Estimates, from a fitted model

# ML-estimated band gap [electronvolts]; ML-estimated fusion temperature [K]; ML-estimated modulus of elasticity [GPa]
Sr2MnO3.9S0.1: 1.41, 1900, 160
Sr0.8Ba0.2HI [#129]: 4.15, 1100, 37
potassium strontium zinc nitride (K2SrZn4N4): 1.55, 1300, 120
K3Ag9(PS4)4: 2.70, 960, 35
lithium mercury sulfide (Li2HgS2): 2.63, 1100, 42
Te0.34P2O4.66: 4.99, 730, 47
Se0.9S0.1: 1.96, 470, 25
CsTlSe2: 1.67, 850, 24